Estimated by a model fitted to DFT

At the ML-estimated r²SCAN+rVV10 level, BaTe$_2$(100) [I4/mcm] covered by Ag(100) [Fm$\bar{3}$m] (remark: this method failed a lab check: work of separation) shows an ideal work of separation of 1 J/m².
At the ML-estimated r²SCAN+rVV10 level, AlB$_2$(10$\bar{1}$2) [P6/mmm] covered by Ag(110) [Fm$\bar{3}$m] shows an ideal work of separation of 2 J/m².
According to ML-estimated r²SCAN+rVV10, Fm-3m CaSe(100) on I-42d MgGeAs2(001) has an ideal work of separation of 0.6 J/m².
According to ML-estimated r²SCAN+rVV10, Ba$_2$ZnSb$_2$(110) [Ibam] covered by Ba$_2$ZnN$_2$(110) [I4/mmm] has an ideal work of separation of 0.5 J/m².